Estimated by a model fitted to DFT

Fe on Si's site next to W on Si's site in 4H-SiC in P63mc was studied in surrogate HSE06 hybrid DFT (remark: shallow levels aren't counted), where its E(-1/-2) - E_VBM equals 3.06 eV.
The Si_Hf-C_i complex in monoclinic HfO2 in P21/c, #14 was studied in ML-estimated HSE06 hybrid DFT, where its association energy for Fermi level at the host's own trapped hole's level (positive = bound) equals 1.71 eV.
P on Si's site next to interstitial Co in diamond cubic Si in Fd-3m was studied in ML-HSE06 hybrid DFT, where its association energy for P_Si⁺¹ + Co_i⁰ + e⁻ ⇌ (P_Si–Co_i)⁰ (positive = bound) equals 0.24 eV.
Within ML-estimated HSE06 hybrid DFT, the Li_Al-O_i complex in alpha-Al2O3 is found to have an association energy for Li_Al⁻² + O_i⁻² ⇌ (Li_Al–O_i)⁻⁴ (positive = bound) of -0.89 eV.
Ge on Zr's site next to Se on O's site in monoclinic ZrO2 in P21/c was studied in ML-HSE06 hybrid DFT, where its association energy for Ge_Zr⁰ + Se_O⁰ ⇌ (Ge_Zr–Se_O)⁰ (positive = bound) equals 1.26 eV.